Within ML-r2SCAN+rVV10, monoclinic TiTa2S9 [No. 11] is found to have a Poisson ratio of 0.237. Within ML-r2SCAN+rVV10, rhombohedral Si3Bi2Sb6 [No. 166] is found to have an imaginary part of the interband dielectric function at 3 eV of 18.0. monoclinic LiBW2Se8 [No. 13] was studied in ML-DFT-r2SCAN, where its gravimetric heat capacity at constant volume (298 K) equals 0.265 kJ/(kg K). rhombohedral Ra2CaSm6O12 [No. 167] was studied in ML-r2SCAN shifted to the HSE06 gap (remark: 4f levels left out), where its predicted E_onset − Eg equals 0.294 eV.